Estimated by a model fitted to DFT

| Compound | Symmetry | System | Method | Remark | Result |
|---|---|---|---|---|---|
| quartz (silicon(IV) oxide) | P3_221 | complex of a Si monovacancy and interstitial H | surrogate HSE06 | shallow levels aren't counted | transition level above valence band (0/-1) 3.12 eV |
| wurtzite BeO | P63mc | Te on O's site next to a vacancy of Be | estimated HSE06 | - | binding energy (positive if they attract) (Te_O(0) + v_Be(-1) → Te_O–v_Be(-1)) 4.02 eV |